Estimated by a model fitted to DFT

compound  theory  work of separation [J/m^2]
Pm-3m KTaO3(110) on P63/mmc GaSe(0001)  ML-r²SCAN+rVV10  0.27
Ba₂In₂O₅(100) on top of ZnTe(100)  ML-r²SCAN+rVV10  2.39